Estimated by a model fitted to DFT

According to estimated r2SCAN+rVV10, SrAgP (10-10) [P6_3/mmc] covered by YP (100) [Fm-3m] (remark: this method failed a lab check: work of separation) has a W_sep of 0.67 J/m².
At the estimated r2SCAN+rVV10 level, BaTiO3 (010) [Amm2] covered by Y2BiO2 (103) [I4/mmm] (remark: this method failed a lab check: work of separation) shows a W_sep of 1.36 J/m².